Estimates, from a fitted model

Each compound, then its ML-estimated E_g [eV]
Cu3(SeI)2 1.33
Rb2Zr0.9Hf0.1Br2Cl4 3.78
Ag2BiCs0.25Rb0.75S3 1.55
LaCsTe2 2.63
SmTe8O4 [Pbam] 1.11
ZnGeSb2 0.54
K3GaTe3 2.23
VSi0.2Ge0.8O4 2.18
Ta6Ni2Pd3S20 0.71
HgVNaSe4 1.51
K5SiAs3 1.33
Os2Ba2O7 [Fd-3m] 0.10
K0.04V0.96O2 0.62
Sc2La2CaO7 5.58
Li2GeB2O6 5.95
Re4Yb11O22 1.66
Fe2Li3SbO6 [C2/m] 2.12
KY0.95Tb0.05S2 3.96
ordered Cs0.5Li1.5S 4.15
LiInGe2S6 3.03
MgAl0.05In0.95GaTe4 1.69
Cs2CuBr3.8Cl0.2 1.74
Sr2GeSe2S2 2.65
CuSbPbSe2.3S0.7 0.93
Ag3SBr0.17I0.83 1.04
Bi9Ag3Zn2Rb4S19 1.17
In2Sn0.96Ge0.04S 0.48
NbNaRb2S4 [P-1] 2.98
Mg2Sb0.9V0.1N3 2.75
VKTeO6 2.39
La2ZnMn0.05Pd0.95O6 1.60
Cs2AgBi0.06Sb0.94Br6 2.14